Crystal & Theory & Remark & Ideal work of separation [J m-2] \\
\hline
I-42d CuAlTe2(001)/Fd-3m Ge(110) stack, coincidence cell 2 & ML-r2SCAN+rVV10 & this method failed a lab check & 1.2 \\